crystal & method & result \\
\hline
Hg$_{0.5625}$Cd$_{0.4375}$Te/CdSe$_{0.5625}$Te$_{0.4375}$ interface, strained to Cd$_{0.1875}$Mg$_{0.8125}$Te (001) & ML-HSE06 with spin–orbit coupling & estimated E$_{g}$(CdSe$_{0.5625}$Te$_{0.4375}$) 1.1 eV \\
Si0.84375Ge0.15625/In0.1875Al0.25Ga0.5625As0.4375P0.5625 on Si0.375Ge0.625(001) & ML-HSE06 with spin–orbit coupling & estimated E$_{g}$(In$_{0.1875}$Al$_{0.25}$Ga$_{0.5625}$As$_{0.4375}$P$_{0.5625}$) 1.8 eV \\
ZnSe/GaAs0.5Sb0.5 on AlAs0.5P0.5(001) & ML-HSE06 with spin–orbit coupling & estimated E$_{g}$(GaAs$_{0.5}$Sb$_{0.5}$) 0.8 eV \\
In$_{0.1875}$Al$_{0.8125}$As$_{0.1875}$Sb$_{0.8125}$/In$_{0.25}$Ga$_{0.75}$Sb interface, strained to In$_{0.875}$Al$_{0.125}$As (001) & ML-HSE06 with spin–orbit coupling & estimated E$_{g}$(In$_{0.25}$Ga$_{0.75}$Sb) 0.42 eV \\
In0.75Al0.25As/In0.8125Al0.1875As on ZnSe(001) & ML-HSE06 with spin–orbit coupling & estimated E$_{g}$(In$_{0.8125}$Al$_{0.1875}$As) 0.8 eV \\
In$_{0.75}$Ga$_{0.25}$As/Si$_{0.5}$Ge$_{0.4375}$Sn$_{0.0625}$ interface, strained to GaSb (001) & ML-HSE06 with spin–orbit coupling & estimated E$_{g}$(Si$_{0.5}$Ge$_{0.4375}$Sn$_{0.0625}$) 0.18 eV \\
In$_{0.5625}$Al$_{0.25}$Ga$_{0.1875}$As/In$_{0.875}$Ga$_{0.125}$P interface, strained to In$_{0.4375}$Al$_{0.5625}$As (001) & ML-HSE06 with spin–orbit coupling & estimated E$_{g}$(In$_{0.875}$Ga$_{0.125}$P) 1.4 eV \\
Zn0.5Cd0.5Se/In0.75Al0.25As0.625P0.375 on Zn0.125Cd0.875Se(001) & ML-HSE06 with spin–orbit coupling & estimated E$_{g}$(In$_{0.75}$Al$_{0.25}$As$_{0.625}$P$_{0.375}$) 1.1 eV \\
In$_{0.75}$Ga$_{0.25}$As/Cd$_{0.3125}$Mg$_{0.6875}$S$_{0.0625}$Se$_{0.9375}$ interface, strained to InP (001) & ML-HSE06 with spin–orbit coupling & estimated E$_{g}$(Cd$_{0.3125}$Mg$_{0.6875}$S$_{0.0625}$Se$_{0.9375}$) 2.7 eV \\
CdTe/Hg$_{0.375}$Cd$_{0.625}$S$_{0.25}$Te$_{0.75}$ interface, strained to CdTe (001) & ML-HSE06 with spin–orbit coupling & estimated E$_{g}$(Hg$_{0.375}$Cd$_{0.625}$S$_{0.25}$Te$_{0.75}$) 0.48 eV \\
In$_{0.4375}$Al$_{0.5625}$As/InAs$_{0.125}$P$_{0.875}$ interface, strained to InP (001) & ML-HSE06 with spin–orbit coupling & estimated E$_{g}$(InAs$_{0.125}$P$_{0.875}$) 1.2 eV \\
Al$_{0.125}$Ga$_{0.875}$Sb/Cd$_{0.5625}$Mg$_{0.4375}$S$_{0.25}$Se$_{0.75}$ interface, strained to Zn$_{0.125}$Cd$_{0.875}$Se (001) & ML-HSE06 with spin–orbit coupling & estimated E$_{g}$(Cd$_{0.5625}$Mg$_{0.4375}$S$_{0.25}$Se$_{0.75}$) 2.3 eV \\
In$_{0.1875}$Ga$_{0.8125}$Sb/In$_{0.875}$Ga$_{0.125}$As interface, strained to GaSb (001) & ML-HSE06 with spin–orbit coupling & estimated E$_{g}$(In$_{0.875}$Ga$_{0.125}$As) 0.23 eV \\
GaAs$_{0.4375}$P$_{0.5625}$/GaP interface, strained to GaAs (110) & ML-HSE06 with spin–orbit coupling & estimated E$_{g}$(GaP) 1.7 eV \\
GaAs/GaP interface, strained to GaP (001) & ML-HSE06 with spin–orbit coupling & estimated E$_{g}$(GaP) 2.2 eV \\
In$_{0.4375}$Al$_{0.0625}$Ga$_{0.5}$As/Al$_{0.9375}$Ga$_{0.0625}$As$_{0.5625}$P$_{0.4375}$ interface, strained to InP (001) & ML-HSE06 with spin–orbit coupling & estimated E$_{g}$(Al$_{0.9375}$Ga$_{0.0625}$As$_{0.5625}$P$_{0.4375}$) 1.5 eV \\
In$_{0.1875}$Ga$_{0.8125}$As$_{0.25}$Sb$_{0.75}$/In$_{0.5}$Al$_{0.5}$As$_{0.5}$Sb$_{0.5}$ interface, strained to InAs$_{0.875}$Sb$_{0.125}$ (001) & ML-HSE06 with spin–orbit coupling & estimated E$_{g}$(In$_{0.5}$Al$_{0.5}$As$_{0.5}$Sb$_{0.5}$) 1.0 eV \\
GaAs$_{0.9375}$Sb$_{0.0625}$/MgTe$_{0.9375}$Se$_{0.0625}$ interface, strained to Si (001) & ML-HSE06 with spin–orbit coupling & estimated E$_{g}$(MgTe$_{0.9375}$Se$_{0.0625}$) 1.1 eV \\
Zn$_{0.375}$Cd$_{0.625}$Se/Zn$_{0.75}$Mg$_{0.25}$Se$_{0.3125}$Te$_{0.6875}$ interface, strained to InP (001) & ML-HSE06 with spin–orbit coupling & estimated E$_{g}$(Zn$_{0.75}$Mg$_{0.25}$Se$_{0.3125}$Te$_{0.6875}$) 2.0 eV \\
In$_{0.625}$Ga$_{0.375}$P/AlAs interface, strained to AlP (001) & ML-HSE06 with spin–orbit coupling & estimated E$_{g}$(AlAs) 1.6 eV \\
In$_{0.6875}$Al$_{0.3125}$As/Al$_{0.75}$Ga$_{0.25}$As$_{0.5625}$Sb$_{0.4375}$ interface, strained to InP (001) & ML-HSE06 with spin–orbit coupling & estimated E$_{g}$(Al$_{0.75}$Ga$_{0.25}$As$_{0.5625}$Sb$_{0.4375}$) 1.6 eV \\
InP$_{0.625}$Sb$_{0.375}$/Hg$_{0.0625}$Cd$_{0.9375}$Se interface, strained to GaSb (001) & ML-HSE06 with spin–orbit coupling & estimated E$_{g}$(Hg$_{0.0625}$Cd$_{0.9375}$Se) 1.2 eV \\
Si0.5625Ge0.4375/Si0.25Ge0.75 on Si0.75Ge0.25(001) & ML-HSE06 with spin–orbit coupling & estimated E$_{g}$(Si$_{0.25}$Ge$_{0.75}$) 0.7 eV \\
In$_{0.5625}$Ga$_{0.4375}$As/In$_{0.0625}$Al$_{0.9375}$As interface, strained to InAs (001) & ML-HSE06 with spin–orbit coupling & estimated E$_{g}$(In$_{0.0625}$Al$_{0.9375}$As) 1.2 eV \\
Si$_{0.40625}$Ge$_{0.59375}$/Sn$_{0.375}$Ge$_{0.625}$ interface, strained to Si$_{0.875}$Ge$_{0.125}$ (001) & ML-HSE06 with spin–orbit coupling & estimated E$_{g}$(Sn$_{0.375}$Ge$_{0.625}$) 0.23 eV \\
Si$_{0.21875}$Ge$_{0.78125}$/Si$_{0.25}$Ge$_{0.71875}$Sn$_{0.03125}$ interface, strained to Si$_{0.15625}$Ge$_{0.84375}$ (001) & ML-HSE06 with spin–orbit coupling & estimated E$_{g}$(Si$_{0.25}$Ge$_{0.71875}$Sn$_{0.03125}$) 0.9 eV \\
In$_{0.9375}$Ga$_{0.0625}$As$_{0.5}$P$_{0.5}$/In$_{0.8125}$Al$_{0.1875}$As$_{0.75}$P$_{0.25}$ interface, strained to InP (001) & ML-HSE06 with spin–orbit coupling & estimated E$_{g}$(In$_{0.8125}$Al$_{0.1875}$As$_{0.75}$P$_{0.25}$) 1.0 eV \\
InSb/AlAs$_{0.9375}$P$_{0.0625}$ interface, strained to AlAs$_{0.9375}$P$_{0.0625}$ (110) & ML-HSE06 with spin–orbit coupling & estimated E$_{g}$(AlAs$_{0.9375}$P$_{0.0625}$) 2.0 eV \\
InAs$_{0.1875}$P$_{0.8125}$/In$_{0.125}$Ga$_{0.875}$As interface, strained to InAs$_{0.8125}$P$_{0.1875}$ (001) & ML-HSE06 with spin–orbit coupling & estimated E$_{g}$(In$_{0.125}$Ga$_{0.875}$As) 0.33 eV \\
In$_{0.9375}$Ga$_{0.0625}$As/In$_{0.875}$Al$_{0.125}$As$_{0.75}$Sb$_{0.25}$ interface, strained to GaSb (001) & ML-HSE06 with spin–orbit coupling & estimated E$_{g}$(In$_{0.875}$Al$_{0.125}$As$_{0.75}$Sb$_{0.25}$) 0.27 eV \\
Al$_{0.3125}$Ga$_{0.6875}$As/In$_{0.125}$Al$_{0.625}$Ga$_{0.25}$P interface, strained to GaAs (001) & ML-HSE06 with spin–orbit coupling & estimated E$_{g}$(In$_{0.125}$Al$_{0.625}$Ga$_{0.25}$P) 1.9 eV \\
In$_{0.5625}$Al$_{0.4375}$As$_{0.5625}$P$_{0.4375}$/AlAs$_{0.1875}$Sb$_{0.8125}$ interface, strained to GaSb (110) & ML-HSE06 with spin–orbit coupling & estimated E$_{g}$(AlAs$_{0.1875}$Sb$_{0.8125}$) 1.5 eV \\